Learned estimates of DFT results for real and hypothetical materials:

When MgHfTe₂ICl (space group No. 156) is calculated with ML-r2SCAN+D4, the formation enthalpy is -1.32 eV/atom.
We ran ML-r²SCAN on KNaCdTaO4F (space group P21/c) and found that its formation enthalpy is -2.52 eV/atom.